Surrogate-model predictions

Crystal; Method; Remark; Work of separation [J/m²]
SnSe(010) [Cmcm]/orthorhombic As2O5(100); ML-predicted r2SCAN+rVV10; -; 1.3
Os(0001) on TeO2(101) (paratellurite structure); ML-predicted r2SCAN+rVV10; this method failed a lab check: a work of adhesion's change between two substrates; 1.1
orthorhombic ZrSi2(001)/orthorhombic SrTa2O6(100); ML-predicted r2SCAN+rVV10; this method failed a lab check: work of separation; 1.2
orthorhombic BaB2Se6(001)/cubic TmNiSb(110); ML-predicted r2SCAN+rVV10; -; 1.1
hexagonal ThNi2(0001)/tetragonal RuO2(100); ML-predicted r2SCAN+rVV10; -; 4.7
P6/mmm LaCu2(10-11) on Pm-3m PdCu3(111); ML-predicted r2SCAN+rVV10; -; 2.9
cubic V(110)/cubic Ni3Si(111); ML-predicted r2SCAN+rVV10; -; 5.1
cubic NbC(100)/tetragonal PrOBr(001); ML-predicted r2SCAN+rVV10; this method failed a lab check: work of separation; 0.4